We used a machine-learned model to estimate what the named method would give for every value below; these are not calculations or measurements. Some random noise has been added.

Modelling the complex formed when Cl at an interstitial site joins a monovacancy with three Ga substituted in its first shell in germanium (remark: all defects neutral) with ML-predicted HSE06, one finds that the binding energy of the added interstitial is 4.2 eV.
For a cluster of one Se and one As substituted next to a vacancy in Ge (Fd-3m), we find the ML-predicted HSE06 total binding energy (neutral cluster relative to all its separate neutral parts, positive if bound) to be 3.79 eV.
The ML-predicted HSE06 value of the neutral-state binding energy for the nearest-neighbour pair of a single Ba atom replacing Ge and the Be_Ge substitutional defect in SiGe, ordered as zinc blende (the real alloy is random) is 1.1 eV.
For the neutral-state binding energy for a substitutional Cr atom next to Mo on the Si sublattice in Si (Fd-3m), the ML-predicted HSE06 value is 1.6 eV.
The pairing energy (isolated neutral defects minus neutral pair, positive if bound) obtained with ML-predicted HSE06 for Ti on a host lattice site next to the Cu_Ge substitutional defect in germanium is 0.8 eV.
In the case of the CSeV cluster in germanium, the total binding energy (neutral cluster relative to all its separate neutral parts, positive if bound) from ML-predicted HSE06 is 2.4 eV.
